Machine-learning estimates, not calculations

crystal, space group, case, theory, remark, result
monoclinic HfO2, -, V_Hf-Cu_i complex, ML-HSE06, shallow levels aren't counted, "+1/-1 level, VBM-referenced 1.42 eV"
zinc-blende ZnTe, -, vacancy-mediated Ta_Zn (V_Zn partner) in the -2 charge state, surrogate HSE06, -, migration barrier 1.63 eV
rutile SnO2, P42/mnm, Mg substituting for Sn paired with a single C atom replacing Sn at nearest-neighbour distance, ML-estimated HSE06, shallow levels aren't counted, thermodynamic 0/-1 level above the valence band 1.26 eV
silicon, -, interstitial Cu next to interstitial Mn, surrogate HSE06, -, charge-conserving binding energy for Cu_i(+1) + Mn_i(0) → Cu_i–Mn_i(+1) 0.54 eV
wurtzite ZnO, -, La_Zn with a neighbouring V_Zn with charge -1, estimated r2SCAN, -, migration barrier 1.61 eV
cubic Y2O3, Ia-3, complex of a Ga_Y substitution and Ti substituting for Y, estimated HSE06, shallow levels aren't counted, E(0/-1) − E_VBM 4.85 eV
BN, F-43m, Ag atom occupying a B site next to Ge replacing a B atom, estimated HSE06, -, binding energy (positive if they attract) (Ag_B(0) + Ge_B(+1) → Ag_B–Ge_B(+1)) 0.28 eV
hexagonal La2O3, -, "nearest-neighbor pair of an extra, interstitial F atom and Cu on the La site", surrogate HSE06, -, "binding energy, neutral complex from neutral partners 1.01 eV"
zinc-blende BAs, -, Ni on B's site next to interstitial H, estimated HSE06, shallow levels aren't counted, ε(0/-1) − E_V 1.38 eV
monoclinic ZrO2, P21/c, N atom occupying an O site next to an O atom at an interstitial site, surrogate HSE06, shallow levels aren't counted, transition level above valence band (+5/+3) 0.82 eV
wurtzite GaN, -, Hf occupying one Ga site adjacent to the N vacancy, estimated HSE06, shallow levels aren't counted, transition level for +1/0 relative to the VBM 2.41 eV
zinc-blende InP, -, Cl-on-P substitution directly beside Sc on the In sublattice, ML-predicted HSE06, shallow levels aren't counted, depth of the +1/0 level below the CBM 0.24 eV
"crystalline InGaZnO4, with Ga and Zn ordered in rows", -, substitutional B on the Zn sublattice paired with Mg on the In site, ML-estimated HSE06, shallow levels aren't counted, E_C − ε(+1/0) 2.67 eV
HfZrO4, Pc, "Mn migration by the interstitial mechanism, ordered ferroelectric, charge +3", estimated r2SCAN, -, kinetic barrier to long-range diffusion 2.18 eV
Ti, P63/mmc, "Mn migration by the vacancy mechanism, hcp, on Ti's site, paired with a vacancy of Ti", ML-r2SCAN, -, migration barrier 0.69 eV
α-quartz SiO2, -, As substituting O and migrating via a O vacancy in the +1 charge state, ML-estimated HSE06, -, migration barrier 4.1 eV